These calculated values have been blurred a little, so none is exact.

The n-type barrier height for the ZrTe3(10-1)/BiAlO3(11-20) interface (remark: this method failed a lab check: a barrier's change between two metals on one substrate), according to approximate r²SCAN+rVV10 with HSE06 band edges, is 0.31 eV.
Modelling an ErSi contact to Si(110), with interfacial Zn (remark: this method failed its lab check; 4f levels left out) with approximate r²SCAN with HSE06 band edges, one finds that the n-type barrier height is about 0.79 eV.
Checked the approximate r²SCAN+rVV10 with HSE06 band edges n-type barrier height for the Ag(100)/cubic CdSe(100) interface (remark: this method failed a lab check: a barrier's change between two metals on one substrate) and got 0.0 eV.
For a GdB2 contact to diamond(001) (remark: this method failed its lab check; 4f levels left out), the approximate r²SCAN with HSE06 band edges n-type barrier height is about 4.00 eV.
The approximate r²SCAN+rVV10 with HSE06 band edges number for the n-type barrier height of the HfGe2(010)/Sr2B2O5(001) interface (remark: this method failed a lab check: a barrier's change between two metals on one substrate) is about 1.28 eV.
If approximate r²SCAN with HSE06 band edges is used for a ScB12 contact to β-Ga2O3(-201) (remark: this method failed its lab check), the resulting n-type barrier height is -0.31 eV.
Density functional theory with approximate r²SCAN with HSE06 band edges puts the n-type barrier height for YCu5 on ZnO(0001) (remark: this method failed its lab check) at 0.09 eV.
Approximate r²SCAN+rVV10 with HSE06 band edges | Rh(001) on TiO2(100) (rutile structure) | n-type barrier height | about 1.0 eV
Property: n-type barrier height; system: Pnma Co2Si(001) on Pm-3m K3OI(100) (remark: this method failed a lab check: a barrier's change between two metals on one substrate); approximate r²SCAN+rVV10 with HSE06 band edges value: about -0.26 eV.
The entry for an Er3Si5 contact to CdS(0001) (remark: this method failed a lab check: a barrier's change between two contacts on one III–V crystal; this method failed a lab check: a barrier's change between two nitrides or other such compounds on Si or Ge; 4f levels left out) records the approximate r²SCAN with HSE06 band edges n-type barrier height as about 0.51 eV.
Applied to a ScSi contact to Si(001), with interfacial Zr (remark: this method failed its lab check), approximate r²SCAN with HSE06 band edges gives the n-type barrier height as 0.65 eV.
[approximate r²SCAN+rVV10 with HSE06 band edges] The n-type barrier height for Fm-3m TbAs(100) on P4/nmm ThOS(001) (remark: this method failed a lab check: a barrier's change between two metals on one substrate; 4f levels left out) is about -0.10 eV.
The approximate r²SCAN with HSE06 band edges value of the n-type barrier height for Rh3Te2 on AlN(10-10) (remark: this method failed its lab check) is about 3.8 eV.
Entry for Ti3AlC2 on CdSe(0001) (remark: this method failed its lab check): approximate r²SCAN with HSE06 band edges n-type barrier height = about -0.26 eV.
For the Nb5Te4(110)/rhombohedral Ga2O3(01-12) interface (remark: this method failed a lab check: a barrier's change between two metals on one substrate), we find the approximate r²SCAN+rVV10 with HSE06 band edges n-type barrier height to be 0.72 eV.
Note on amorphous Mg0.6La0.4O1.2 on monolayer MoS2 (remark: a learned potential made the glass; this method failed its lab check): conduction band offset (Mg0.6La0.4O1.2 relative to MoS2) with approximate r²SCAN with hybrid band edges is 3.2 eV.
For the baddeleyite-structured HfO2(111)–RuAl(110) interface, the n-type barrier height at the approximate r²SCAN+rVV10 with HSE06 band edges level of theory is 1.49 eV.
